Estimates, from a fitted model

compound | ML-estimated coefficient of thermal conductivity [W/(cm K)]
CdS₃Ti = 0.0116
Ag₅RbTe₃ = 0.00193
cubic Ho₁.₉₉Ni₀.₀₁O₃ (space group Ia3̄) = 0.088
InNaO₇PdSe₂ = 0.0181
NaO₁₂Sb₃Sr₄ = 0.0218
AgAlGe₃O₈ = 0.0248
GaMgO₅Ta = 0.0417
Sr₃Sn₀.₉₇Ti₀.₀₃O = 0.0104
DyMgNbSeO3 = 0.0276
O₄Y₂Zn = 0.061
AgAl₅S₈ = 0.0233
Fe₂.₆₄GeTe₁.₈Se₀.₂ = 0.0430
Na₀.₈₅Ag₀.₁₅F = 0.0252
As₃Cd₃Y = 0.0223
PdV₂Zn₆ = 0.185
SnZr₀.₈₅Ti₀.₁₅Se₃ = 0.0091
LuOS₂Sb = 0.0196
BaGaMnSb₃ = 0.0149
Ca₃GaSb₃ = 0.0148
Ca₃F₁₇Na₅Sb₂ = 0.0106
monoclinic Al₄GeO₈ (space group C2/m) = 0.114
Ga2Te4Co = 0.0287
cubic Ag₃TaS₃.₈₂Se₀.₁₈ (space group P4̄3m) = 0.0084
Ce₃Ho₄O₁₂ = 0.0448